Estimated by a model fitted to DFT

crystal	functional	remark	work of separation [J/m2]
TiAl(101) in contact with Ti-terminated Ti3AlC2(0001)	estimated r²SCAN+rVV10	this method has passed no lab check, and failed one on pairs that react	3.9
Bi2Ir2O7(100)/IrO2(110) interface	estimated r²SCAN+rVV10	-	1.8
BaPd(010)/PmPo(100) interface	estimated r²SCAN+rVV10	-	1.1
Nb3Pt(100)/YGe(010) interface	estimated r²SCAN+rVV10	-	3.3
Fm-3m TbAs(100) on Pnma PtSi(100)	estimated r²SCAN+rVV10	-	1.7
Im-3m Mo(100) on P4/mmm CoPt(100)	estimated r²SCAN+rVV10	-	4.9
Fddd Ag2SO4(011) on R3m BaTiO3(11-20)	estimated r²SCAN+rVV10	-	1.3
CuPd(110) on Mo5Si3(101) (W5Si3 structure)	estimated r²SCAN+rVV10	this method has passed no lab check, and failed one on pairs that react	3.8
Fm-3m NiSi2(110) on Im-3m Nb(110)	estimated r²SCAN+rVV10	-	4
BaF2(111)/B(10-11) interface	estimated r²SCAN+rVV10	-	1.7
I-42d CuGaTe2(110) on Pnnm In4Se3(010)	estimated r²SCAN+rVV10	-	0.4
SrCl2(110)/Ag2O(100) interface	estimated r²SCAN+rVV10	-	1